Machine-learning estimates, not calculations

Q: What does ML-estimated r2SCAN+rVV10 give for Cu3Au(110) covered by In(101)?
A: The interface separation energy is 2.21 J m⁻².

Task: estimate the ML-estimated r2SCAN+rVV10 result for CaZn2As2(0001) covered by Nb4N5(100) (remark: this method failed a lab check: work of separation).
Answer: interface separation energy 1.52 J m⁻²